1. orthorhombic Ba2 F2 S3 V1 in Pnma: ML-hybrid DFT (HSE06) ε∞ 4.01
2. monolayer BiOI contacted by ZrC(100): ML-r2SCAN+rVV10 with HSE06 band edges (remark: this method failed a lab check) electron Schottky barrier -0.48 eV
3. tetragonal Cd1 Sb1 Sc1 Te1 in P4/mmm: ML-r2SCAN+rVV10 G-modulus 26.0 GPa
4. (11-20) rhombohedral Al1 As1 Mg1 Se1 surface in R3m: an ML model of the study of adsorption in HSE06+D4 (starting from r2SCAN's structures) HSE06-D4 adsorption energy of CO -0.66 eV